Within an ML model of the study of a defect (r2SCAN+rVV10, against HSE06's band edges), Mo on V's site in V2O5 (space group C2/m) (remark: further charges may be stable) is found to have a defect's formation energy in mid-gap, under the growth that favours it of -0.89 eV. Within ML-r2SCAN, the (100) surface plane of SrLa₂Bi₂ (space group #127) is found to have a work function of 2.93 eV. Within ML-r2SCAN+rVV10, NaGd₂CuSe₄ (space group #63) is found to have a hole mass of 0.89 m_e. Within ML-r2SCAN, a neutral vacancy on the Se sublattice in Tc₂SbSe₂ (space group #11) (Se-rich) is found to have a formation energy of 2.95 eV. A substitutional Cl impurity at the Se site in Bi₄(P₂Se₆)₃ (space group #2) was studied in ML-r2SCAN+rVV10 with HSE06 band edges (remark: further charges may be stable), where its transition level above valence band (+1/0) equals 1.52 eV. Within ML-r2SCAN with HSE06 band edges, Si vacancy in ZnGa2SiAs4 (space group I-42m) (remark: further charges may be stable) is found to have a transition level above valence band (0/-1) of 0.95 eV. Within ML-r2SCAN+rVV10 with HSE06 band edges, a TiC(100) [Fm-3m] contact to Ba₂ZrO₄(001) [I4/mmm] (remark: this method failed a lab check) is found to have an electron barrier of 1.30 eV. MgS₂O₆ (space group #166) was studied in ML-r2SCAN (remark: without LO-TO splitting), where its highest zone-center phonon equals 1268 cm⁻¹. Within ML-r2SCAN, RbTaS₂ (space group #194) is found to have a mean lattice thermal conductivity with one isotope of each element at 300 K by the Boltzmann equation in r2SCAN of 12.2 W/(m K). the a-SiO₂/a-HfO₂ interface with Al–Pr oxide interlayer (cation ratio 75:25) was studied in ML-r2SCAN (remark: a learned potential made the glass; this method failed a lab check; the HfO2 is largely crystalline), where its threshold shift equals -0.139 V. The (021) surface plane of Sc₂Ti₂₀ZnGa₁₉ (space group #12) was studied in ML-r2SCAN, where its surface energy equals 1.78 J/m². NaAu₂Ge₃ (space group #58) was studied in ML-r2SCAN, where its plasma frequency equals 3.69 eV. Within ML-r2SCAN, Al2NiPd5 (space group I4/mmm) is found to have an estimated band gap of 0.00 eV. Within ML-r2SCAN, Hf₂Ag₃ (space group #129) is found to have an estimated band gap of 0.00 eV. Within ML-r2SCAN, Sr11(CN2)2N6 (space group P42/mnm) is found to have a mean lattice thermal conductivity with one isotope of each element at 300 K by the Boltzmann equation in r2SCAN of 1.10 W/(m K). ZrNi2Si2 on Cd2SeTe(110) was studied in ML-r2SCAN, where its interface energy equals 1.05 J/m².